ML estimates:

ML-r²SCAN+rVV10 predicts that TmMg(110) deposited on Co2Si(101) (remark: this method failed a lab check) has a work of separation (WoS) of 3.8 J/m².
ML-r²SCAN+rVV10 gives InP(110) deposited on V3S(110) (remark: this method failed a lab check) a work of separation (WoS) of 1.8 J/m².
ML-r²SCAN+rVV10 predicts that Al5C3N(0001) deposited on CuBSe2(101) (remark: this method failed a lab check) has a work of separation (WoS) of 0.8 J/m².
ML-r²SCAN+rVV10 predicts that InP(111)B deposited on GaAsO4(0001) (remark: this method failed a lab check) has a work of separation (WoS) of 1.5 J/m².
ML-r²SCAN+rVV10 predicts that cubic CuI(110) deposited on CuGaSe2(110) (remark: this method failed a lab check) has a work of separation (WoS) of 0.5 J/m².
ML-r²SCAN+rVV10 gives MnTe(10-12) deposited on MgAl2Se4(0001) (remark: this method failed a lab check) a work of separation (WoS) of 0.2 J/m².
ML-r²SCAN+rVV10 predicts that KPrO2(10-14) deposited on FeAl6(001) (remark: this method failed a lab check) has a work of separation (WoS) of 1.4 J/m².
ML-r²SCAN+rVV10 gives Ca4P2O(001) deposited on GdNbO4(110) (remark: this method failed a lab check) a work of separation (WoS) of 1.3 J/m².
ML-r²SCAN+rVV10 gives TiN(100) deposited on HoAs(100) (remark: this method failed a lab check) a work of separation (WoS) of 0.9 J/m².
ML-r²SCAN+rVV10 gives SrIn2P2(0001) deposited on SrZn2P2(0001) (remark: this method failed a lab check) a work of separation (WoS) of 1.3 J/m².
ML-r²SCAN+rVV10 predicts that PtCoO2(01-12) deposited on TaSb2(20-1) (remark: this method failed a lab check) has a work of separation (WoS) of 1.5 J/m².
ML-r²SCAN+rVV10 gives Pm-3m ScPd3(100) on Fd-3m CoAl2O4(110), fit 2 (remark: this method failed a lab check) a work of separation (WoS) of 2.0 J/m².
ML-r²SCAN+rVV10 predicts that AlB2-type YSi2(10-11) deposited on TiN(100) (remark: this method failed a lab check) has a work of separation (WoS) of 1.1 J/m².
ML-r²SCAN+rVV10 gives P63/mmc Ta3AlC2(0001) on Pnma Ca3AsN(001), fit 2 (remark: this method failed a lab check) a work of separation (WoS) of 1.5 J/m².
ML-r²SCAN+rVV10 gives P63/mmc Ta2AlC(0001) on P63/mmc NbSe2(0001) (remark: this method failed a lab check) a work of separation (WoS) of 2.8 J/m².
ML-r²SCAN+rVV10 gives Nb5Si3(100) deposited on Ba4As2O(001) (remark: this method failed a lab check) a work of separation (WoS) of 1.5 J/m².
ML-r²SCAN+rVV10 gives CaZrO3(001) deposited on AlN(11-20) (remark: this method failed a lab check) a work of separation (WoS) of 2.7 J/m².
ML-r²SCAN+rVV10 predicts that C2/c GdNbO4(010) on Pnma Sr3GeO(010) (remark: this method failed a lab check) has a work of separation (WoS) of 1.0 J/m².
ML-r²SCAN+rVV10 predicts that Li2S(111) deposited on Cu2O(110) (remark: this method failed a lab check) has a work of separation (WoS) of 1.3 J/m².
ML-r²SCAN+rVV10 gives SrHCl(001) deposited on Cs2S(100) (remark: this method failed a lab check) a work of separation (WoS) of 0.1 J/m².
ML-r²SCAN+rVV10 predicts that AlGaN2(100) [wurtzite (11-20)] deposited on RbTmS2(0001) (remark: this method failed a lab check) has a work of separation (WoS) of 0.3 J/m².
ML-r²SCAN+rVV10 predicts that Zn2V2O7(110) deposited on cubic HfO2(110) (remark: this method failed a lab check) has a work of separation (WoS) of 1.8 J/m².
ML-r²SCAN+rVV10 predicts that MoSi2(001) deposited on SrTl(111) (remark: this method failed a lab check) has a work of separation (WoS) of 2.0 J/m².
ML-r²SCAN+rVV10 gives AgAlS2(101) deposited on Ag2GeO3(001) (remark: this method failed a lab check) a work of separation (WoS) of 1.6 J/m².
ML-r²SCAN+rVV10 gives NbPd3(112) deposited on ThTe(110) (remark: this method failed a lab check) a work of separation (WoS) of 2.7 J/m².
ML-r²SCAN+rVV10 predicts that ZnAl2O4(100) deposited on CuAlSe2(101) (remark: this method failed a lab check) has a work of separation (WoS) of 1.9 J/m².
ML-r²SCAN+rVV10 predicts that PdTe2(0001) deposited on BaTiSi3O9(0001) (remark: this method failed a lab check) has a work of separation (WoS) of 0.5 J/m².
ML-r²SCAN+rVV10 predicts that Ho(0001) deposited on DyNiSb(100) (remark: this method failed a lab check) has a work of separation (WoS) of 2.5 J/m².
ML-r²SCAN+rVV10 gives Fe3Si(100) deposited on SrZn2As2(10-11) (remark: this method failed a lab check) a work of separation (WoS) of 1.8 J/m².
ML-r²SCAN+rVV10 predicts that TaAs(001) deposited on HfB12(111) (remark: this method failed a lab check) has a work of separation (WoS) of 5.9 J/m².
ML-r²SCAN+rVV10 predicts that F-43m BP(110) on Fm-3m HoS(100) (remark: this method failed a lab check) has a work of separation (WoS) of 1.7 J/m².
ML-r²SCAN+rVV10 predicts that TiW(110) [bcc (110)] deposited on Sr2TiO4(001), coincidence cell 2 (remark: this method failed a lab check) has a work of separation (WoS) of 1.5 J/m².